Surrogate-model predictions

With surrogate HSE06, we obtain for O on P's site next to Ta on Ga's site in zinc-blende GaP (space group F-43m) an Eb (O_P (q = -1) + Ta_Ga (q = 0) -> (O_P-Ta_Ga) (q = -1), positive means attraction) of 0.99 eV.
Calculations on a pair made of a silicon interstitial and a substitutional phosphorus dopant in c-silicon with ML-HSE06 yield an Eb (P_Si (q = +1) + Si_i (q = 0) -> (P_Si-Si_i) (q = +1), positive means attraction) of 0.54 eV.
With ML-predicted HSE06, we obtain for a pair made of a hafnium vacancy and phosphorus on the hafnium site in ordered Hf0.5Zr0.5O2 (space group Pc, monoclinic) (an ordered alloy) an Eb (P_Hf (q = +1) + V_Hf (q = 0) -> (P_Hf-V_Hf) (q = +1), positive means attraction) of 0.89 eV.
With ML-predicted HSE06, we obtain for a pair made of titanium on the indium site and selenium on the phosphorus site in zinc-blende indium phosphide an Eb (Se_P (q = +1) + Ti_In (q = 0) -> (Se_P-Ti_In) (q = +1), positive means attraction) of 0.11 eV.
Calculations on a pair made of rhenium on the zirconium site and boron on the zirconium site in monoclinic zirconia (space group P21/c, monoclinic) with surrogate HSE06 yield an Eb (n-type limit, EF = Ec, positive means attraction) of -0.02 eV.
With ML-estimated HSE06, we obtain for a pair made of copper in an interstitial position and carbon on the aluminum site in α-alumina (space group R-3c, rhombohedral) an Eb (C_Al (q = -3) + Cu_i (q = 0) -> (C_Al-Cu_i) (q = -3), positive means attraction) of 4.67 eV.
With ML-predicted HSE06, we obtain for a pair made of nickel in an interstitial position and a substitutional aluminum dopant in diamond-cubic germanium (space group Fd-3m, cubic) an Eb (neutral pair from neutral constituents, positive means attraction) of 0.46 eV.
With ML-HSE06, we obtain for a pair made of potassium in an interstitial position and niobium on the hafnium site in monoclinic hafnium oxide (space group P21/c, monoclinic) an Eb (neutral pair from neutral constituents, positive means attraction) of 1.57 eV.
Calculations on Nb on Ga's site next to Sc on Ga's site in wurtzite GaN (space group P63mc) with estimated HSE06 yield an Eb (Nb_Ga (q = +2) + Sc_Ga (q = 0) -> (Nb_Ga-Sc_Ga) (q = +2), positive means attraction) of 0.2 eV.
Calculations on a pair made of nitrogen on the oxygen site and lithium on the silicon site in α-quartz silica with surrogate HSE06 yield an Eb (neutral pair from neutral constituents, positive means attraction) of 3.64 eV.
Calculations on a pair made of sodium in an interstitial position and tantalum on the yttrium site in C-type yttrium oxide with ML-predicted HSE06 yield an Eb (Ta_Y (q = 0) + Na_i (q = 0) -> (Ta_Y-Na_i) (q = 0), positive means attraction) of 0.64 eV.
Calculations on a pair made of copper in an interstitial position and chlorine in an interstitial position in 4H-silicon carbide with estimated HSE06 yield an Eb (Cl_i (q = -1) + Cu_i (q = +1) -> (Cl_i-Cu_i) (q = 0), positive means attraction) of 1.14 eV.
With surrogate HSE06, we obtain for a pair made of magnesium on the gallium site and beryllium on the indium site in IGZO (InGaZnO4) (space group P2/m, monoclinic) (an ordered alloy) an Eb (n-type limit, EF = Ec, positive means attraction) of -0.2 eV.
Calculations on a pair made of yttrium on the calcium site and chlorine on the fluorine site in calcium fluoride (CaF2) (space group Fm-3m, cubic) with ML-predicted HSE06 yield an Eb (Cl_F (q = +1) + Y_Ca (q = +1) -> (Cl_F-Y_Ca) (q = +2), positive means attraction) of -0.38 eV.
With ML-HSE06, we obtain for a pair made of lanthanum on the zinc site and beryllium on the zinc site in B4 zinc oxide an Eb (neutral pair from neutral constituents, positive means attraction) of 0.31 eV.
With ML-estimated HSE06, we obtain for a pair made of magnesium on the copper site and germanium on the copper site in cuprous oxide (Cu2O) (space group Pn-3m, cubic) an Eb (n-type limit, EF = Ec, positive means attraction) of 0.3 eV.
With ML-predicted HSE06, we obtain for a pair made of sulfur on the oxygen site and lithium on the germanium site in α-quartz germanium dioxide an Eb (Li_Ge (q = +1) + S_O (q = +1) -> (Li_Ge-S_O) (q = +2), positive means attraction) of 5.85 eV.
With ML-HSE06, we obtain for a pair made of phosphorus on the nitrogen site and calcium on the boron site in c-boron nitride an Eb (Ca_B (q = +1) + P_N (q = 0) -> (Ca_B-P_N) (q = +1), positive means attraction) of 2.25 eV.
Calculations on a pair made of hydrogen in an interstitial position and carbon in an interstitial position in zinc-blende gallium arsenide (space group F-43m, cubic) with surrogate HSE06 yield an Eb (C_i (q = -1) + H_i (q = +1) -> (C_i-H_i) (q = 0), positive means attraction) of 1.87 eV.
With ML-estimated HSE06, we obtain for a pair made of sodium on the indium site and lanthanum on the indium site in bixbyite indium oxide an Eb (La_In (q = 0) + Na_In (q = -1) -> (La_In-Na_In) (q = -1), positive means attraction) of 0.48 eV.
With surrogate HSE06, we obtain for a pair made of zinc on the aluminum site and silicon on the aluminum site in wurtzite aluminum nitride an Eb (Si_Al (q = +1) + Zn_Al (q = -1) -> (Si_Al-Zn_Al) (q = 0), positive means attraction) of 0.64 eV.
With surrogate HSE06, we obtain for a pair made of phosphorus on the oxygen site and aluminum on the cerium site in ceria (CeO2) an Eb (Al_Ce (q = -1) + P_O (q = +5) -> (Al_Ce-P_O) (q = +4), positive means attraction) of 2.99 eV.
Calculations on a pair made of beryllium in an interstitial position and silver on the aluminum site in cubic aluminum arsenide with surrogate HSE06 yield an Eb (neutral pair from neutral constituents, positive means attraction) of 2.83 eV.
With ML-HSE06, we obtain for a pair made of molybdenum on the tungsten site and aluminum on the tungsten site in 2H-tungsten diselenide an Eb (p-type limit, EF = Ev, positive means attraction) of -0.03 eV.